compound & space group & case & method & phonon thermal conductivity [W/m-K] \\
\hline
BaSb$_{2}$PdO$_{5}$ & #127 & absolute temperature 300 K & ML-DFT (r2SCAN) & 2.42 \\
Er(SeO$_{3}$)Cl & #62 & absolute temperature 300 K & ML-DFT (r2SCAN) & 2.34 \\
SrCa7Mn6Ti2O24 & Amm2 & at 300 K & ML-r²SCAN+U & 4.5 \\
SrBF$_{5}$ & #14 & absolute temperature 300 K & ML-DFT (r2SCAN) & 1.15 \\